# Properties predicted by machine learning for possibly hypothetical materials

Formula	Space group	System	Theory	Anharmonic phonon linewidth as a percentage of phonon frequency (weighted by heat capacity)
Mg2TaTiI6	R3	300 K	ML-r2SCAN+U	2.3
GeC	Pmma	at 300 K	ML-DFT-r2SCAN	0.2